Surrogate-model predictions for known or invented materials

[an ML model of a learned potential] As0.22Se0.78 glass: density = 4.2 g/cm³